At the ML-DFT (r2SCAN) level, CaLi2ZnF8 (P-1) shows a valence-band density-of-states effective mass of 9.7 m_e.
At the ML-r²SCAN+rVV10 level, C<sub>10</sub>F<sub>18</sub>S<sub>2</sub>O<sub>2</sub> (P-1) shows a valence-band density-of-states effective mass of 9.8 m_e.